Estimates, from a fitted model

Columns: ML-estimated bandgap [electron-volts]; ML-estimated thermal expansion coefficient [10⁻⁶/K]
Cs0.75K0.25Br: 6.8 45.6
Ba3Ga10Se18: 2.8 10.8
SrSiAg2Se4: 1.6 15.2
SmWN3: 1.4 8.2
SrMn2Bi2: 0.22 13.9
Ru(TeO4)2: 1.7 6.3
Ce0.78Sm0.22O1.9: 3.2 11.3
Na2La3YbGe2Se11: 1.8 13.2